Estimated by a model fitted to DFT

formula, functional, remark, W_sep [J/m2]
InGaSb2 (100) (P-4m2) [zincblende (110)]/KNdS2 (10-14) (R-3m) interface, ML-predicted r2SCAN+rVV10, -, 0.4
ZrGe (110) (Pnma)/MgCu2 (110) (Fd-3m) interface, ML-predicted r2SCAN+rVV10, -, 2.6
V (110)/VSi-terminated V3Si (001) (A15 type), ML-predicted r2SCAN+rVV10, "this method has passed no lab check, and failed one on pairs that react", 5.2
Au (110) (Fm-3m)/BaZrO3 (110) (Pm-3m) interface, ML-predicted r2SCAN+rVV10, this method failed a lab check: work of separation, 1.1
Pnma TiSi(210) on P63/mcm Ti5Si3(10-10), ML-predicted r2SCAN+rVV10, -, 3.3
HfZrO4 (001) (P-1) [baddeleyite (001)]/Ca2ZnN2 (001) (I4/mmm) interface, ML-predicted r2SCAN+rVV10, -, 1.6
Ag (100) (Fm-3m)/TlInSe2 (211) (I4/mcm) interface, ML-predicted r2SCAN+rVV10, this method failed a lab check: work of separation, 0.9
HfRu (110) (Pm-3m)/TaB (111) (Cmcm) interface, ML-predicted r2SCAN+rVV10, -, 4.9
MoP (10-10) (P-6m2)/Ag2F (10-10) (P-3m1) interface, ML-predicted r2SCAN+rVV10, -, 1.4
NiB (010) (Cmcm)/Re (10-11) (P63/mmc) interface, ML-predicted r2SCAN+rVV10, -, 4.6
CuZn(110) on MgTiO3(0001) (ilmenite structure), ML-predicted r2SCAN+rVV10, this method failed a lab check: a work of adhesion's change between two substrates, 0.8
Pnnm CuSe2(010) on R-3m Bi2GeTe4(0001), ML-predicted r2SCAN+rVV10, this method failed a lab check: work of separation, 0.3